formula	space group	case	method	remark	result
ZnTe (001) with an YPd3 overlayer	-	-	ML-r2SCAN with HSE06 band edges	this method failed a lab check	electron barrier height 0.95 eV
ZrCu3Mg2	Cmmm	(20-1) surface	ML-r2SCAN	-	E_vac − E_F 3.74 eV
RaZn3Mo3O13	R3m	-	ML-r2SCAN	-	average linear thermal expansion coefficient at 300 K 9.5 ppm/K
Ga2AgMgSr	I-4m2	-	ML-r2SCAN	-	modulus of rigidity (G) 28.3 GPa
CoRb6S4	C2	-	ML-r2SCAN+rVV10	-	electron band mass 4.5 m₀
Ga6Zn3Te4Se6O2	R3	calculated at 300 K	ML-r2SCAN+rVV10	-	k_L (no isotope scattering) 4.0 W/m-K
CaTi4Rh5	P4/mmm	-	ML-r2SCAN	-	modulus of rigidity (G) 49 GPa
PrMn2O5	Pbam	-	ML-HSE06	-	high-frequency dielectric constant 5.27
a-(TiO2)0.88(SrO)0.08(ZrO2)0.04	-	-	ML-r2SCAN+rVV10	a learned potential made the glass	E-modulus 116 GPa
GaNi9Hf2	P4/mmm	-	ML-r2SCAN	-	plasma frequency 2.42 eV
Sc8AlSi7Ni16	P-42m	-	ML-r2SCAN	-	modulus of rigidity (G) 72 GPa
a-Ti0.85La0.15O0.884N0.694	-	-	ML-r2SCAN+rVV10	a learned potential made the glass	E-modulus 141 GPa
Sc3Se3S	Pm-3m	(100) surface	ML-r2SCAN+rVV10	-	E_vac − E_F 3.76 eV
GaCu2O2N	Cmc2_1	(010) surface	ML-r2SCAN	-	E_vac − E_VBM 5.49 eV
InAlP2 (001) with an YGe overlayer	-	-	ML-r2SCAN	-	energy per unit interface area -0.55 J/m2
single-layer arsenene supported on TaN (110)	-	-	ML-r2SCAN+rVV10 with HSE06 band edges	this method failed a lab check	electron barrier height 0.92 eV